Output of a DFT surrogate for possibly hypothetical materials (not calculations)

compound; space group; theory; result
CeHgF6; Fm-3m, No. 225; ML-r²SCAN + spin-orbit coupling; VB spin-splitting coefficient α 0.0000 eV Å
Fe2CuW2; Pmma, No. 51; ML-r2SCAN; fraction of incident sunlight absorbed by an opaque specimen 38.6 %